compound	symmetry	method	result
Th-Al-Bi-Rh compound ThAl2Bi8Rh5	No. 194	ML-LDA	E_form -0.32 eV per atom
Sc28Sb3As9Se24	No. 3	ML-HSE	estimated band-gap energy 0.50 eV